Compound; Symmetry; Theory; Plasma frequency [eV]
rhombohedral AuGe₄Pt₂; R3̄m; ML-DFT (r2SCAN); 5.74
trigonal HgIn₄Sb₄Te; P3̄m1; ML-DFT (r2SCAN); 0.83
rhombohedral CrFe₄Sc₄Si₃V; R3̄m; ML-DFT (r2SCAN); 1.96
tetragonal As₂Pd₇Ti; I4/mmm; ML-DFT (r2SCAN); 3.39